Estimates for ideal, clean interfaces

Task: estimate the estimated r2SCAN+rVV10 result for P42/mnm Ti2N(110) on Pm-3m HfRu(100).
Answer: work of separation 4.81 J/m²

Q: What does estimated r2SCAN+rVV10 give for P-3m1 Pr2O2Se(01-11) on P4/nmm LaOCl(001)?
A: The work of separation is 0.55 J/m².

Task: estimate the estimated r2SCAN+rVV10 result for Nb(110) [Im-3m] deposited on Ba2ZnSb2(010) [Ibam] (remark: this method failed a lab check: work of separation).
Answer: work of separation 1.29 J/m²

Task: estimate the estimated r2SCAN+rVV10 result for P63/mmc Ti(10-10) on R-3m RbTmS2(10-11) (remark: this method failed a lab check: work of separation).
Answer: work of separation 1.52 J/m²

Q: What does estimated r2SCAN+rVV10 give for Mg(0001) [P6_3/mmc] deposited on CrB(010) [Cmcm]?
A: The work of separation is 3.2 J/m².

Q: What does estimated r2SCAN+rVV10 give for LaNi2(100) [Fd-3m] deposited on ZnGa2S4(100) [I-4] (remark: this method failed a lab check: work of separation)?
A: The work of separation is 2.02 J/m².

Q: What does estimated r2SCAN+rVV10 give for PdSi(011) [Pnma] deposited on BaAgP(10-10) [P6_3/mmc] (remark: this method failed a lab check: work of separation)?
A: The work of separation is 1.23 J/m².

Task: estimate the estimated r2SCAN+rVV10 result for P6/mmm ThIr5(11-21) on P6/mmm YB2(10-11).
Answer: work of separation 4.25 J/m²

Q: What does estimated r2SCAN+rVV10 give for WC(10-10) [P-6m2] deposited on RbCl(100) [Fm-3m] (remark: this method failed a lab check: work of separation)?
A: The work of separation is 0.33 J/m².

Task: estimate the estimated r2SCAN+rVV10 result for Pt(111) [Fm-3m] deposited on Li2ZrF6(10-11) [P-31m] (remark: this method failed a lab check: work of separation).
Answer: work of separation 0.35 J/m²

Q: What does estimated r2SCAN+rVV10 give for Pm-3m TiIr3(100) on P63/mmc Tm(10-10)?
A: The work of separation is 4.83 J/m².

Task: estimate the estimated r2SCAN+rVV10 result for YB4(100) [P4/mbm] deposited on Pt6Si5(001) [P2_1/m].
Answer: work of separation 2.99 J/m²

Q: What does estimated r2SCAN+rVV10 give for PrScO3(001) [Pnma] deposited on K2Te(110) [Fm-3m]?
A: The work of separation is 0.7 J/m².

Task: estimate the estimated r2SCAN+rVV10 result for Pd7Se2(10-1) [P2_1/c] deposited on HfSi(210) [Pnma].
Answer: work of separation 3.23 J/m²

Q: What does estimated r2SCAN+rVV10 give for Pm-3n V3Si(100) on Fm-3m SnTe(110) (remark: this method failed a lab check: work of separation)?
A: The work of separation is 2.16 J/m².

Q: What does estimated r2SCAN+rVV10 give for Ir4Si5(001) [P2_1/m] deposited on Ti2O(01-11) [P-3m1]?
A: The work of separation is 3.48 J/m².

Task: estimate the estimated r2SCAN+rVV10 result for Mg(0001) [P6_3/mmc] deposited on Pb(100) [Fm-3m].
Answer: work of separation 1 J/m²

Task: estimate the estimated r2SCAN+rVV10 result for P6/mmm ZrB2(11-20) on Pm-3n W(100).
Answer: work of separation 5.14 J/m²

Q: What does estimated r2SCAN+rVV10 give for Ti2InN(0001) [P6_3/mmc] deposited on Sr2PdO3(001) [Immm] (remark: this method failed a lab check: work of separation)?
A: The work of separation is 3.37 J/m².

Task: estimate the estimated r2SCAN+rVV10 result for the interface between Hf(0001) and LaOCl(001) (remark: this method failed a lab check: a work of adhesion's change between two substrates).
Answer: work of separation 0.8 J/m²

Q: What does estimated r2SCAN+rVV10 give for MgBr2(0001) [P-3m1] deposited on Bi2O2Te(112) [I4/mmm]?
A: The work of separation is 0.23 J/m².

Task: estimate the estimated r2SCAN+rVV10 result for Ta2B(101) [I4/mcm] deposited on V5Si3(100) [I4/mcm].
Answer: work of separation 5.24 J/m²

Q: What does estimated r2SCAN+rVV10 give for ScB2(0001) [P6/mmm] deposited on BeO(11-20) [P6_3mc] (remark: this method failed a lab check: work of separation)?
A: The work of separation is 1.19 J/m².

Q: What does estimated r2SCAN+rVV10 give for Fe(110) on CeO2(111) (fluorite structure) (remark: this method failed a lab check: a work of adhesion's change between two substrates)?
A: The work of separation is 2.25 J/m².